Machine-learning estimates, not calculations

surrogate HSE06 predicts that the Na_Hf-Ni_i complex in monoclinic HfO2 in P21/c (remark: shallow levels aren't counted) has a thermodynamic +2/+1 level above the valence band of 0.9 eV.